Surrogate-model predictions

We ran ML-estimated r²SCAN+rVV10 on F-43m GaAs(111)B on Fm-3m CaF2(111) and found that its work of separation is 0.4 J/m².